Estimates, from a fitted model

For each compound: ML-estimated energy gap [eV]; ML-estimated Debye temperature [K]; ML-estimated optical dielectric constant; ML-estimated bulk modulus [gigapascals]
AgMg2GaS4: 3.23 297 4.5 63
La3Sn0.1AgGe0.9Se7: 1.94 225 7.2 56
GdGe66: 0.70 328 18 69
Eu4Se3: 1.51 203 7.3 44
CsPd: 1.75 107 6.3 19
CaPdTe0.96Se0.04O6: 2.07 408 4.5 100
Al3SbP2: 1.85 408 8 78
KScP2S7: 2.60 241 4.8 21
KCr2Se2Cl5O8: 2.08 226 3.3 18
KTl2SiTe4: 1.00 121 9 18
Cu2ZnSn0.4Ge0.6S4: 1.84 330 7.0 78
Ag2CaSnSe4: 1.29 161 7.9 39
CsAl0.75In0.25Se2: 3.01 141 4.0 17
EuGa1.3In0.7P2: 0.68 294 12 61
K2TaBr6: 1.36 117 4.2 13
Na0.2Ag0.8In3Se5: 1.22 177 6.8 33
Bi2Ga4O8.1S0.9: 2.71 333 4.4 80
P-3m1 Ba1.744Sr0.02H2.529I: 3.04 205 4.4 26
Cu3NbS1.6Se2.4: 2.20 261 6.2 42
AlBi2IO4: 2.32 277 6.0 78
Ba2ZnO2Cu2S2: 2.59 294 5.8 75
CrCo2SiO4: 2.05 517 4.9 150
GdGa2BiO6: 3.22 367 4.4 120
Pc Ca2LaNbO6: 4.08 465 4.3 130